Machine-learning estimates, not calculations

Calculations on the Se_O-O_i pair in monoclinic HfO2 in P21/c with ML-predicted HSE06 yield a E_B (neutral) of 1.67 eV.